- interface of Ga0.75Al0.25Sb with InP0.5As0.5 (substrate: GaSb(001)): ML-HSE06 with spin–orbit coupling (remark: this method failed a lab check) ΔEc (InAs0.5P0.5 relative to Al0.25Ga0.75Sb) -0.86 eV
- Hf0.8P0.2Se2.1/4H-SiC interface: ML-r²SCAN with hybrid band edges (remark: a learned potential made the glass; this method failed a lab check) conduction band offset (CBO, Hf0.8P0.2Se2.1 relative to 4H-SiC) 0.48 eV
- ordered MgTe0.75S0.25 (Pmn2_1), substitutional F impurity at the Te site: ML-r²SCAN+rVV10 with HSE06 band edges (remark: further charges may be stable) (+/0) donor level above the valence band 2.46 eV
- amorphous Sc44Sb40Ti16 oxynitride with 20% N: ML-DFT-r2SCAN (remark: a learned potential made the glass) predicted band gap Eg including band-tail states 2.39 eV
- Li2Sc2Hf2N5 (P-3m1): ML-DFT-r2SCAN K0 167 GPa
- W(111)/ML ZrSe2 contact: ML-r²SCAN+rVV10 with HSE06 band edges (remark: this method failed a lab check) Schottky barrier Φn 0.34 eV
- RbNdSe2(0001) on a Mg2Sn(110) substrate: ML-r²SCAN+rVV10 (remark: this method failed a lab check) ideal work of separation (W_sep) 0.19 J/m²
- Si3N4(10−10) (β-silicon nitride type) with a Fe(110) overlayer: ML-r²SCAN+rVV10 with HSE06 band edges Schottky barrier Φn 3.35 eV
- interface of In0.1875Al0.25Ga0.5625As with AlP (substrate: Al0.9375Ga0.0625As(001)): ML-HSE06 with spin–orbit coupling (remark: this method failed a lab check) ΔEc (AlP relative to In0.1875Al0.25Ga0.5625As) -0.39 eV
- SrZn2AsPO8 (P-3): ML-DFT-r2SCAN rigidity modulus 33.2 GPa
- C15H10KNO5 (P2_1): ML-r²SCAN+rVV10 me* 8.9 mₑ
- largely disordered MgNb/Al2O3 gate stack, interfacial oxygen 4.5 nm⁻²: ML-DFT-r2SCAN (remark: a learned potential made the glass; this method failed a lab check) Φm,eff 3.36 eV
- Ho2V2O7 (Fd-3m): ML-r²SCAN+rVV10 K0 222 GPa
- amorphous Si0.91Al0.09O1.398N0.372: ML-DFT-HSE06 (remark: a learned potential made the glass) predicted band gap Eg including band-tail states 5.03 eV
- Ta8Ir2B7 (R-3m): ML-DFT-r2SCAN predicted bandgap energy 0.00 eV
- LaTaO4 (C2/c), substitutional Mn impurity at the Ta site: ML-r²SCAN with HSE06 band edges (remark: further charges may be stable) (0/-) acceptor level above the valence band 1.76 eV
- Co(0001) on Ta-ended Ta2B(001) (CuAl2 structure): ML-r²SCAN+rVV10 (remark: this method failed a lab check) separation work 5.08 J/m²
- CuNb2Se6 (C2/m): ML-r²SCAN+rVV10 formation energy per atom -0.70 eV/atom
- YBiO2Se (Cmcm): ML-r²SCAN+rVV10 predicted bandgap energy 2.25 eV
- Rb3Cu8Se6 (C2/m), neutral Se vacancy defect, at the Se-rich extreme: ML-r²SCAN+rVV10 formation energy 2.30 eV
- Cs3RbPtTe (Pmc21), (101) surface: ML-r²SCAN+rVV10 surface energy 0.29 J/m²
- Mg4CdSb5P (P2_1): ML-r²SCAN+rVV10 K0 44.6 GPa
- Al0.6Si0.4O0.38N0.88/4H-SiC interface: ML-r²SCAN with hybrid band edges (remark: a learned potential made the glass; this method failed a lab check) conduction band offset (CBO, Al0.6Si0.4O0.38N0.88 relative to 4H-SiC) 0.99 eV
- Cs2Tl2CrO4(AsO4)2 (P2_12_12_1): ML-PBE0 predicted bandgap energy 4.23 eV
- amorphous Ni45W34B21: ML-DFT-r2SCAN (remark: a learned potential made the glass) ρ 13.33 g/cm³
- ZrZn2 in contact with 6H-SiC(0001): ML-DFT-r2SCAN interfacial energy γ 0.99 J/m²
- amorphous Al56As44 oxynitride with 39% N: ML-DFT-r2SCAN (remark: a learned potential made the glass) predicted band gap Eg including band-tail states 2.69 eV
- Ag2BeF4 (Pnma): ML-DFT-r2SCAN low-frequency dielectric constant 8.6
- CuCo6Al5 (Cmmm), (010) surface: ML-DFT-r2SCAN work function Φ 4.85 eV
- interface of Sr0.5Ba0.5HfO3 with YLuO3 (substrate: PrScO3(001)): an ML model of a dielectric-dependent hybrid with spin–orbit coupling (remark: this method failed a lab check) ΔEv (Ba0.5Sr0.5HfO3 relative to YLuO3) -0.93 eV
- InSe(0001) (P-6m2)/BaO2(110) heterojunction, fit 2: ML-r²SCAN+rVV10 with HSE06 band edges ΔEv (InSe relative to BaO2) -0.20 eV
- interface of AlSb0.8125As0.1875 with AlSb0.9375As0.0625 (substrate: InAs(001)): ML-HSE06 with spin–orbit coupling (remark: this method failed a lab check) ΔEv (AlAs0.1875Sb0.8125 relative to AlAs0.0625Sb0.9375) -0.07 eV